{"compound": "(100) InSbO4 surface", "space_group": "I-4", "method": "ML-r2SCAN+rVV10", "E_vac − E_VBM [eV]": 8.38}
{"compound": "aluminum rhodium oxide Al3RhO6", "space_group": "Pnma", "system": "(210) facet", "method": "ML-r2SCAN meta-GGA", "E_vac − E_VBM [eV]": 5.79}